Values estimated by a neural network for possibly hypothetical materials

Q: What does ML-r²SCAN+rVV10 with HSE06 band edges give for Pa-3 PtP2(100) on I-42d CuAlS2(110)?
A: The conduction offset (film less substrate) is -0.84 eV.

Task: estimate the ML-r²SCAN+rVV10 with HSE06 band edges result for the orthorhombic antiperovskite Ca3AsN(110)/hexagonal beryllium oxide (11-20) heterojunction.
Answer: conduction offset (film less substrate) -2.40 eV

Q: What does ML-r²SCAN+rVV10 with HSE06 band edges give for the ε-GaSe(0001)/tetragonal NiSi3P4(101) heterojunction, lattice match 3?
A: The conduction offset (film less substrate) is 0.64 eV.

Task: estimate the ML-r²SCAN+rVV10 with HSE06 band edges result for the 2H delafossite silver aluminate (10-10)/tetragonal copper gallium telluride (110) heterojunction.
Answer: conduction offset (film less substrate) -0.30 eV

Task: estimate the ML-r²SCAN+rVV10 with HSE06 band edges result for the rhombohedral RbLuS2(10-14)/orthorhombic phosphorus(010) heterojunction.
Answer: conduction offset (film less substrate) 2.02 eV

Task: estimate the ML-r²SCAN+rVV10 with HSE06 band edges result for the trigonal magnesium bromide (0001)/orthorhombic germanium monosulfide (100) heterojunction.
Answer: conduction offset (film less substrate) 0.95 eV

Task: estimate the ML-r²SCAN+rVV10 with HSE06 band edges result for the rhombohedral Sb2TeSe2(0001)/tetragonal strontium molybdate (112) heterojunction.
Answer: conduction offset (film less substrate) -1.50 eV

Task: estimate the ML-r²SCAN+rVV10 with HSE06 band edges result for the β-ZrMo2O8(001)/tetragonal lanthanum oxytelluride (101) heterojunction.
Answer: conduction offset (film less substrate) -2.28 eV

Task: estimate the ML-r²SCAN+rVV10 with HSE06 band edges result for the monoclinic AlGa3N4(010) [wurtzite (11-20)]/orthorhombic indium(I) iodide (111) heterojunction.
Answer: conduction offset (film less substrate) 0.69 eV

Task: estimate the ML-r²SCAN+rVV10 with HSE06 band edges result for the tetragonal SrTiN2(001)/cubic boron phosphide (110) heterojunction.
Answer: conduction offset (film less substrate) 0.71 eV

Q: What does ML-r²SCAN+rVV10 with HSE06 band edges give for the cubic aluminum arsenide (110)/cubic zinc selenide (100) heterojunction?
A: The conduction offset (film less substrate) is 0.03 eV.

Q: What does ML-r²SCAN+rVV10 with HSE06 band edges give for the trigonal thulium oxysulfide (0001)/orthorhombic phosphorus(010) heterojunction (remark: 4f levels left out)?
A: The conduction offset (film less substrate) is 2.39 eV.

Q: What does ML-r²SCAN+rVV10 with HSE06 band edges give for the trigonal calcium iodide (0001)/tetragonal MgAs4(100) heterojunction, lattice match 2?
A: The conduction offset (film less substrate) is 0.62 eV.

Task: estimate the ML-r²SCAN+rVV10 with HSE06 band edges result for the orthorhombic osmium diphosphide (001)/cubic magnesium aluminate (111) heterojunction.
Answer: conduction offset (film less substrate) -2.48 eV

Q: What does ML-r²SCAN+rVV10 with HSE06 band edges give for the rhombohedral SrNiF6(11-20)/orthorhombic strontium hafnate (001) heterojunction, lattice match 2?
A: The conduction offset (film less substrate) is -4.24 eV.

Q: What does ML-r²SCAN+rVV10 with HSE06 band edges give for the palmierite-type barium orthovanadate (01-12)/cubic cadmium selenide (110) heterojunction?
A: The conduction offset (film less substrate) is 1.85 eV.